ML estimates (not calculations):

With ML-r²SCAN+rVV10, we obtain for BaZr4TeWS15 (P-1) a predicted bandgap energy of 1.09 eV.
Calculations on Na2Li3VGa3FeO10 (Pnnm) with ML-r²SCAN+U yield a predicted bandgap energy of 1.39 eV.